Approximate values from a learned model for possibly hypothetical materials (not first-principles results)

Calculations on TlCaF5 in C2/c, #15 (at 300 K) with ML-r²SCAN yield a four-phonon percentage of the total scattering rate of heat-carrying phonons of 25.4.
With ML-r2SCAN+rVV10, we obtain for LiYSeS in R3m (at 300 K) a four-phonon percentage of the total scattering rate of heat-carrying phonons of 16.8.